README: all listed values are machine-learned estimates of what the stated method would give and should not be cited as calculations or measurements. Some random noise has been added.

Using ML-estimated HSE06, we find that the complex binding energy (sum of the two neutral formation energies minus that of the neutral pair) for Bi at a site normally held by Ge adjacent to the H interstitial in SiGe (F-43m) is 0.3 eV.
ML-estimated HSE06 puts the total complex binding energy (summed formation energies of the neutral constituents minus that of the neutral cluster) for a vacant site bordered by one Al and three S in substitutional positions in germanium at 6.73 eV.
If ML-estimated HSE06 is used for a defect pair in Ge with one Ti atom in an interstitial position next to the Mg-on-Ge substitution, the resulting defect-pair binding energy (all species neutral, positive for attraction) is 2.25 eV.
With the ML-estimated HSE06 functional, the pair binding strength (energy by which the neutral pair lies below its separate neutral constituents) for the Cr interstitial adjacent to Mg at a site normally held by Si in SiGe (F-43m) works out to 1.55 eV.
Estimated neutral complex binding energy for the Ba-on-Si substitution with an interstitial Ta atom as its nearest neighbour in SiGe (F-43m) (ML-estimated HSE06): 2.4 eV.
At the ML-estimated HSE06 level, the defect binding energy (pair and separate parts all uncharged, positive means bound) for a defect pair in SiGe, ordered as zinc blende (the real alloy is random) with the S-on-Si substitution next to an interstitial Sc atom is 1.7 eV.
In this work, the overall cluster binding energy (all species neutral, positive when more stable than the fully separated parts) for the vacancy-centred P2InV cluster in Ge (Fd-3m) at the ML-estimated HSE06 level is 3.6 eV.
With the ML-estimated HSE06 functional, the binding energy (energy released when two neutral defects form a neutral pair) for the Pd interstitial next to Te at a site normally held by Si in silicon works out to about 0.8 eV.
Based on ML-estimated HSE06, the pair binding energy (neutral charge states, negative if unbound) for a complex of the Fe interstitial and one Sr atom in place of a host Si atom at nearest-neighbour separation in SiGe, ordered as zinc blende (the real alloy is random) is estimated at 2.0 eV.
With ML-estimated HSE06, the pair binding energy (neutral charge states, negative if unbound) for the nearest-neighbour pair of Hf at a site normally held by Si and interstitial Sc in SiGe (F-43m) is about 1.5 eV.
For the binding energy (separated minus paired, all defects neutral) of a complex of F on the Ge sublattice and F occupying one Ge site at nearest-neighbour separation in SiGe (F-43m), ML-estimated HSE06 yields 2.1 eV.
Entry for a complex of Hf at a site normally held by Ge and one Ca atom in place of a host Ge atom at nearest-neighbour separation in Ge (Fd-3m): ML-estimated HSE06 defect-pair binding energy (all species neutral, positive for attraction) = 2.4 eV.
Next is an interstitial Na atom as a nearest neighbour of Hf on the Ge sublattice in germanium, where ML-estimated HSE06 puts the neutral complex binding energy at about 1.0 eV.
Our ML-estimated HSE06 estimate of the interstitial trapping energy (energy before capture minus energy after, neutral charge states throughout) for vanadium at an interstitial site bound to a vacant site bordered by three As in substitutional positions in germanium is 2.93 eV.
